# Surrogate-model predictions for known or invented materials

compound	symmetry	system	theory	remark	result
Mg30NiMnO32	P4/mmm, #123	-	ML-r2SCAN+U	-	electron effective mass 30 electron masses
I4/mmm BaO2(001) on Fm-3m SrO(100)	-	-	ML-r2SCAN+rVV10	this method failed a lab check	work of separation 0.5 J/m²
Sb2TeSe2	R3m, #160	oxygen substituting for selenium (O_Se), under the most favorable growth conditions for the defect	ML-r2SCAN+rVV10 with HSE06 band edges	further charges may be stable	formation energy with Fermi level in mid gap 0.9 eV
a-Si2Ta2O9 on top of InGaSb2	-	-	ML-r2SCAN with hybrid band edges	a learned potential made the glass; this method failed a lab check	electron barrier 2.5 eV
I4/mmm Bi2O2Se (112)/I4/mmm Bi2O2S (103) interface	-	-	ML-r2SCAN+rVV10	this method failed a lab check	work of separation 0.8 J/m²
LaIr5 in contact with GaSb (100)	-	-	ML-r2SCAN with HSE06 band edges	this method failed a lab check	electron barrier 0.3 eV
junction between KTaO3 and La0.5Y0.5ScO3 grown on PbHf0.75Sn0.25O3(001)	-	-	an ML model of a dielectric-dependent hybrid + spin-orbit coupling	this method failed a lab check	electron barrier from the first layer into the second 2.4 eV
CaCuScTe2Se	Cmcm, #63	-	ML-r²SCAN	-	formation energy -1.4 eV per atom
Mo3S8	P3m1, #156	-	ML-r2SCAN+rVV10	-	estimated band gap 1.1 eV
amorphous Se–S (25 at.% Se and 75 at.% S)	-	-	ML-r2SCAN+D3	a learned potential made the glass	formation energy 0.0 eV/atom
Ba2SnO4	P2_1/c, #14	-	ML-r²SCAN	-	bulk modulus 68 GPa
amorphous Al0.73La0.27O1.5	-	-	ML-r2SCAN+rVV10	a learned potential made the glass	Young's modulus 112 GPa
La6Ge5Te	P2_1/m, #11	-	ML-r²SCAN	-	shear modulus 35 GPa
amorphous Ge0.19As0.17Te0.64	-	-	ML-r2SCAN+D3	a learned potential made the glass	formation energy 0.1 eV/atom
Nb5Cu4Pb5(201) slab	Cmmm, #65	-	ML-r2SCAN+U	-	surface energy 0.8 J/m²
Cmc2_1 MoP2 (010)/R-3m NaInS2 (10-14)	-	-	ML-r2SCAN+rVV10 with HSE06 band edges	this method failed a lab check	electron barrier 0.9 eV
Ca2BrZn9	R-3m, #166	-	ML-r²SCAN	-	formation energy -0.4 eV per atom
LaBa2Mo	Cmcm, #63	-	ML-r²SCAN	-	formation energy 0.2 eV per atom
amorphous tantalum germanium oxynitride (Ge/(Ta+Ge) = 0.48, N/(N+O) = 0.21)	-	-	ML-r2SCAN+rVV10	a learned potential made the glass	density 6.4 g/cm³
I4/mcm Nb5Si3(100) on Pna21 MgSiN2(100), fit 2	-	-	ML-r2SCAN+rVV10 with HSE06 band edges	this method failed a lab check	electron barrier 2.8 eV
Fm-3m TiN (100)/R-3c InF3 (10-14)	-	-	ML-r2SCAN+rVV10 with HSE06 band edges	this method failed a lab check	electron barrier 0.5 eV
Sr4TaNbN6	Cmc21	Ta on Sr's site	ML-r2SCAN with HSE06 band edges	further charges may be stable	transition level above valence band (0/-1) 3.1 eV
BaTl3Cd2As3	P-3m1, #164	-	ML-r2SCAN, without spin-orbit coupling, over all directions	-	electron effective mass 0.20 electron masses
Cs3InBr6	P2_1/c, #14	-	ML-r2SCAN+rVV10	-	shear modulus 6 GPa
ScMgZrAg(001) slab	P4mm, #99	-	ML-r²SCAN	-	work function 3.5 eV
amorphous Si0.3Te0.21Se0.49	-	-	ML-r2SCAN+D3	a learned potential made the glass	formation energy -0.3 eV/atom
monolayer phosphorene on a NiTe2 electrode	-	-	ML-r2SCAN+rVV10 with HSE06 band edges	this method failed a lab check	electron barrier 0.7 eV
junction between KTaO3 and Ba0.5Pb0.5SnO3 grown on Ca0.5Pb0.5Sn0.5Ti0.5O3(001)	-	-	an ML model of a dielectric-dependent hybrid + spin-orbit coupling	this method failed a lab check	hole barrier from the first layer into the second -0.4 eV
oxygen in copper at 800 K	-	-	ML-r²SCAN	-	free energy of segregation to grain boundaries -0.8 eV
NbRu3	P-6m2	-	ML-r²SCAN	-	mean linear thermal expansion at 300 K 7 ppm/K
Pd2C(001) slab	I4/mcm, #140	-	ML-r²SCAN	-	adsorption energy of O by r2SCAN 0.5 eV
CaHBr	P4/nmm	-	ML-r2SCAN+rVV10	-	hole mass 1.1 m_e